Estimates for ideal, clean interfaces

{"formula": "P4/nmm LaOF(001) on I23 Bi12SiO20(110)", "xc": "estimated r2SCAN+rVV10", "work of separation [J/m²]": 0.79}
{"formula": "tantalum digermanide (10-11)/yttrium tetraboride (100)", "xc": "estimated r2SCAN+rVV10", "work of separation [J/m²]": 2.32}
{"formula": "Nb3Te (100)/sodium fluoride (100)", "xc": "estimated r2SCAN+rVV10", "remark": "this method failed a lab check: work of separation", "work of separation [J/m²]": 0.62}
{"formula": "platinum (111)/sodium iodide (100)", "xc": "estimated r2SCAN+rVV10", "remark": "this method failed a lab check: work of separation", "work of separation [J/m²]": 0.76}
{"formula": "Cu2SnTe3 (010)/dititanium oxide (10-10)", "xc": "estimated r2SCAN+rVV10", "work of separation [J/m²]": 2.61}
{"formula": "niobium-germanium (111)/zirconium monosulfide (001)", "xc": "estimated r2SCAN+rVV10", "work of separation [J/m²]": 1.99}
{"formula": "Ce(111) on B-ended W2B(001) (CuAl2 structure)", "xc": "estimated r2SCAN+rVV10", "remark": "this method has passed no lab check, and failed one on pairs that react", "work of separation [J/m²]": 3.52}
{"formula": "YAg (100)/titanium (10-10)", "xc": "estimated r2SCAN+rVV10", "work of separation [J/m²]": 2.82}
{"formula": "ditantalum nitride (0001)/palladium diantimonide (111)", "xc": "estimated r2SCAN+rVV10", "work of separation [J/m²]": 3.4}
{"formula": "P63mc ZnS(10-10) [4H polytype] on Pnma ThS2(001)", "xc": "estimated r2SCAN+rVV10", "work of separation [J/m²]": 0.7}
{"formula": "manganese antimonide (10-11)/strontium tungstate (101)", "xc": "estimated r2SCAN+rVV10", "remark": "this method failed a lab check: work of separation", "work of separation [J/m²]": 0.66}
{"formula": "Ti5Te4 (100)/titanium trialuminide (112)", "xc": "estimated r2SCAN+rVV10", "work of separation [J/m²]": 0.97}
{"formula": "calcium iodide (0001)/selenium (10-10)", "xc": "estimated r2SCAN+rVV10", "work of separation [J/m²]": 0.16}
{"formula": "V3S (101)/disilicon dinitride oxide (110)", "xc": "estimated r2SCAN+rVV10", "remark": "this method failed a lab check: work of separation", "work of separation [J/m²]": 2.82}
{"formula": "Bi2In4S9 (001)/copper(I) sulfide (100)", "xc": "estimated r2SCAN+rVV10", "work of separation [J/m²]": 0.69}
{"formula": "platinum (100)/Zr3AlN (010)", "xc": "estimated r2SCAN+rVV10", "work of separation [J/m²]": 6.22}